Machine-learning estimates, not calculations

At the surrogate hybrid DFT (HSE06) level, the Ca<sub>W</sub>–Va<sub>S</sub> center in tungstenite (WS<sub>2</sub>) in P6<sub>3</sub>/mmc shows a complex binding energy (Fermi energy at mid-gap, isolated defects minus complex) of 0.75 eV.